Estimates for ideal, clean interfaces

- Pm-3m LuPd(111) on P21 Te2O5(001): ML-estimated r2SCAN+rVV10 (remark: this method failed a lab check: work of separation) work of separation per unit area 3.2 J/m2